Estimates, from a fitted model

# ML-estimated characteristic Debye temperature [K]; ML-estimated elastic modulus [GPa]; ML-estimated shear modulus G [GPa]; ML-estimated atomic volume [Å^3]; ML-estimated melting point [K]
Pb₀.₅₉Sn₀.₆Se₀.₄Te₀.₄₁: 163, 49, 19, 30.1, 906
P6₃/mmc Nb₀.₉₃Mn₂.₀₇: 422, 240, 100, 13.55, 1751
Ca0.5Sr0.5Ag3P: 215, 80, 32, 19.93, 1277
As₁₂Mn₄Pr: 340, 130, 56, 18.66, 1265
Fe₄LiSb₁₂: 297, 120, 51, 21.8, 1044
PrRhSi₃: 384, 160, 62, 17.48, 1706
CaCe6P15: 340, 110, 44, 21.2, 1645
Na₂Ir₀.₈₅Ru₀.₁₅O₃: 343, 90, 34, 11.57, 1206